Estimates for ideal, clean interfaces

## strontium (101̄1) [P6₃/mmc]/Pd₂Ge (101̄0) [P6̄2m] stack
surrogate r2SCAN+rVV10 results
W_sep: 2.17 J m⁻²

## aluminum diboride (0001) [P6/mmm]/MgO₂H₂ (0001) [P3̄m1] stack
surrogate r2SCAN+rVV10 results
remark: this method failed a lab check: work of separation
W_sep: 0.46 J m⁻²

## Pm-3m MgPd(110) on P-31c Ti6O(0001)
surrogate r2SCAN+rVV10 results
W_sep: 3.28 J m⁻²

## calcium fluoride (111) [Fm3̄m]/lanthanum oxide (011̄1) [P3̄m1] stack
surrogate r2SCAN+rVV10 results
W_sep: 1.07 J m⁻²

## gold (100) [Fm3̄m]/CuAl (001) [C2/m] stack
surrogate r2SCAN+rVV10 results
W_sep: 3.14 J m⁻²

## tantalum disilicide (101̄0) [P6₄22]/silicon (110) [Fd3̄m] stack
surrogate r2SCAN+rVV10 results
remark: this method failed a lab check: work of separation
W_sep: 2.9 J m⁻²

## Cmcm TaB(010) on Pnma Co2Si(100)
surrogate r2SCAN+rVV10 results
W_sep: 6.47 J m⁻²

## Ti₂GaN (0001) [P6₃/mmc]/zirconium tritelluride (101̄) [P2₁/m] stack
surrogate r2SCAN+rVV10 results
W_sep: 2.99 J m⁻²

## V₈N (110) [P4₂/mnm]/copper(I) bromide (110) [F4̄3m] stack
surrogate r2SCAN+rVV10 results
remark: this method failed a lab check: work of separation
W_sep: 2.24 J m⁻²

## neodymium monotelluride (100) [Fm3̄m]/ruthenium ditelluride (100) [Pa3̄] stack
surrogate r2SCAN+rVV10 results
remark: this method failed a lab check: work of separation
W_sep: 1.16 J m⁻²

## Al₃Sc (111) on Co-ended cobalt monosilicide (111)
surrogate r2SCAN+rVV10 results
remark: this method has passed no lab check, and failed one on pairs that react
W_sep: 2.99 J m⁻²

## dimolybdenum nitride (001) [I4₁/amd]/Zr₅Te₆ (101̄1) [P3̄m1] stack
surrogate r2SCAN+rVV10 results
W_sep: 1.43 J m⁻²

## Zr(0001) on SrMoO3(110) (cubic perovskite structure)
surrogate r2SCAN+rVV10 results
remark: this method has passed no lab check, and failed one on pairs that react
W_sep: 3.29 J m⁻²

## PaAs (100) [Fm3̄m]/molybdenum mononitride (101̄0) [P6₃mc] stack
surrogate r2SCAN+rVV10 results
W_sep: 2.88 J m⁻²

## zirconium nitride (100) [Fm3̄m]/thallium(III) fluoride (010) [Pnma] stack
surrogate r2SCAN+rVV10 results
remark: this method failed a lab check: work of separation
W_sep: 5.77 J m⁻²

## lead (100) [Fm3̄m]/silver subfluoride (011̄1) [P3̄m1] stack
surrogate r2SCAN+rVV10 results
W_sep: 1.08 J m⁻²